Machine-learning estimates.

Within ML-r²SCAN, a (10-10)-oriented surface of As3Ti2Zr3 (P6_3/mcm, no. 193) is found to have a F adsorption energy (r2SCAN) of -2.88 eV.

The (112) surface of Pt2Al (Pnma) was studied in ML-RPBE, where its RPBE adsorption energy of CH3 equals 0.70 eV.

Within ML-RPBE, a (10-13)-oriented surface of ErGaPd2 (P6_3/mmc, no. 194) is found to have an energy of hydrogen adsorption with the revised Perdew–Burke–Ernzerhof (RPBE) functional of -0.35 eV.

Within an ML model of the study of adsorption in HSE06 (starting from r2SCAN's structures), a (101)-oriented surface of trirutile iron tellurate is found to have an E_ads of OH (HSE06) of 1.54 eV.

Within an ML model of the study of adsorption in HSE06 (starting from r2SCAN+rVV10's structures), a (0001)-oriented surface of Au3Co (R-3m, no. 166) is found to have an E_ads of CO (HSE06) of -0.30 eV.

Within ML-r²SCAN, a (102)-oriented surface of BeMgTe2 (I-42d, no. 122) is found to have a F adsorption energy (r2SCAN) of -0.51 eV.

Within an ML model of the study of adsorption in HSE06 (starting from r2SCAN's structures), a (0001)-oriented surface of MgSi16Zn3Zr4 (P-3m1, no. 164) is found to have a H adsorption energy (HSE06) of -0.26 eV.

Within an ML model of the study of adsorption in HSE06+D4 (starting from r2SCAN's structures), a (010)-oriented surface of InN11O7Ti4Zn12Zr (Pc, no. 7) is found to have a C adsorption energy (HSE06+D4) of 3.91 eV.

Within an ML model of the study of adsorption in HSE06 (starting from r2SCAN+rVV10's structures), a (112)-oriented surface of Al2PdV (I4/mmm, no. 139) is found to have a H adsorption energy (HSE06) of -0.66 eV.

A (111)-oriented surface of H2Pd24Si14Ti7 (Fm-3m, no. 225) was studied in ML-RPBE, where its energy of chlorine adsorption with the revised Perdew–Burke–Ernzerhof (RPBE) functional equals -1.38 eV.

Within ML-RPBE, a (01-12)-oriented surface of CN3P (P3, no. 143) is found to have an energy of hydrogen adsorption with the revised Perdew–Burke–Ernzerhof (RPBE) functional of 0.12 eV.

A (001)-oriented surface of As2MoTi (Pmmn, no. 59) was studied in ML-r²SCAN, where its H adsorption energy (r2SCAN) equals -0.69 eV.